Estimated by a model fitted to DFT

* Y2BiO2(001) on a Zr3Te(100) substrate: ML-estimated r2SCAN+rVV10 work per unit area to separate the interface into two free surfaces 2.42 J/m^2
* Pm-3n Nb3Au(110) on Fm-3m Au(110): ML-estimated r2SCAN+rVV10 work per unit area to separate the interface into two free surfaces 4.16 J/m^2
* Hf2Ge(112) on a BeSe(110) substrate: ML-estimated r2SCAN+rVV10 (remark: this method failed a lab check: work of separation) work per unit area to separate the interface into two free surfaces 1.47 J/m^2
* Pb(111) on a SiC(10−10) (4H structure) substrate: ML-estimated r2SCAN+rVV10 (remark: this method failed its lab check) reversible work per unit area to separate the interface into two free surfaces 1.85 J/m^2
* Ti3Al(0001) on a Ru(0001) substrate: ML-estimated r2SCAN+rVV10 work per unit area to separate the interface into two free surfaces 5.48 J/m^2
* Fm-3m NiSi2(110) on P63/mmc Tb(10-10): ML-estimated r2SCAN+rVV10 work per unit area to separate the interface into two free surfaces 3.66 J/m^2
* HfTe3(001) on a Cu2ZnSiTe4(001) substrate: ML-estimated r2SCAN+rVV10 (remark: this method failed a lab check: work of separation) work per unit area to separate the interface into two free surfaces 0.43 J/m^2
* Zr5Al3C(10-10) on a Mo2B(001) substrate: ML-estimated r2SCAN+rVV10 work per unit area to separate the interface into two free surfaces 4.25 J/m^2
* Os(0001) on B-ended MoB2(0001) (rhombohedral MoB2 structure): ML-estimated r2SCAN+rVV10 (remark: this method has passed no lab check, and failed one on pairs that react) reversible work per unit area to separate the interface into two free surfaces 4.18 J/m^2
* CuAl2(110) on a Ta5Si3(110) substrate: ML-estimated r2SCAN+rVV10 work per unit area to separate the interface into two free surfaces 3.74 J/m^2
* LiPd(10-10) on a SrZn2P2(0001) substrate: ML-estimated r2SCAN+rVV10 (remark: this method failed a lab check: work of separation) work per unit area to separate the interface into two free surfaces 2.06 J/m^2
* InGaO3(11-20) on a NiO(100) substrate: ML-estimated r2SCAN+rVV10 work per unit area to separate the interface into two free surfaces 1.3 J/m^2
* LiPd(10-10) on a PtSn(10-11) substrate: ML-estimated r2SCAN+rVV10 work per unit area to separate the interface into two free surfaces 2.66 J/m^2
* SrHBr(001) on a Ca2Si(100) substrate: ML-estimated r2SCAN+rVV10 work per unit area to separate the interface into two free surfaces 0.31 J/m^2
* CaCN2(01-12) on a ZnSb2O6(101) substrate: ML-estimated r2SCAN+rVV10 work per unit area to separate the interface into two free surfaces 1.12 J/m^2
* CuAu(101) on a LaGa2(10-12) substrate: ML-estimated r2SCAN+rVV10 work per unit area to separate the interface into two free surfaces 2.37 J/m^2
* PtSe2(0001) on a CuCl(111)A substrate: ML-estimated r2SCAN+rVV10 (remark: this method failed a lab check: work of separation) work per unit area to separate the interface into two free surfaces 0.28 J/m^2
* HfH2(112) on a SiC2N4(100) substrate: ML-estimated r2SCAN+rVV10 (remark: this method failed a lab check: work of separation) work per unit area to separate the interface into two free surfaces 2.23 J/m^2
* Cu3VS4(110) on a CuInS2(110) substrate: ML-estimated r2SCAN+rVV10 work per unit area to separate the interface into two free surfaces 0.79 J/m^2
* SnSe2(0001) on a Ca2GeO4(100) substrate: ML-estimated r2SCAN+rVV10 work per unit area to separate the interface into two free surfaces 0.39 J/m^2
* Mo5Si3(110) on a FeCo(110) substrate: ML-estimated r2SCAN+rVV10 work per unit area to separate the interface into two free surfaces 4.45 J/m^2
* ScPt3(111) on a NiMnSb(111) substrate: ML-estimated r2SCAN+rVV10 work per unit area to separate the interface into two free surfaces 3.49 J/m^2
* In(101) on a MgF2(100) (rutile structure) substrate: ML-estimated r2SCAN+rVV10 (remark: this method failed a lab check: a work of adhesion's change between two substrates) reversible work per unit area to separate the interface into two free surfaces 0.26 J/m^2
* P-3m1 HfTe2(0001) on R-3m RbSmO2(10-14): ML-estimated r2SCAN+rVV10 (remark: this method failed a lab check: work of separation) work per unit area to separate the interface into two free surfaces 0.48 J/m^2
* CdCl2(0001) on a RbSmO2(10-11) substrate: ML-estimated r2SCAN+rVV10 work per unit area to separate the interface into two free surfaces 0.27 J/m^2
* Fddd TiSi2(010) on Fm-3m Ni(100): ML-estimated r2SCAN+rVV10 work per unit area to separate the interface into two free surfaces 4.31 J/m^2
* Fm-3m Yb(100) on Fm-3m YSe(100): ML-estimated r2SCAN+rVV10 work per unit area to separate the interface into two free surfaces 0.97 J/m^2
* Ag2SiS3(10-1) on a WSe2(0001) substrate: ML-estimated r2SCAN+rVV10 work per unit area to separate the interface into two free surfaces 0.26 J/m^2
* CoPt(001) on a HfW2(100) substrate: ML-estimated r2SCAN+rVV10 work per unit area to separate the interface into two free surfaces 5.56 J/m^2
* ThIr5(0001) on an Ir(100) substrate: ML-estimated r2SCAN+rVV10 work per unit area to separate the interface into two free surfaces 5.75 J/m^2
* LiTaO3(11-20) on a rhombohedral LaAlO3(11-20) substrate: ML-estimated r2SCAN+rVV10 work per unit area to separate the interface into two free surfaces 3.38 J/m^2
* YGa2(0001) on an Ag5SbS4(110) substrate: ML-estimated r2SCAN+rVV10 (remark: this method failed a lab check: work of separation) work per unit area to separate the interface into two free surfaces 2.47 J/m^2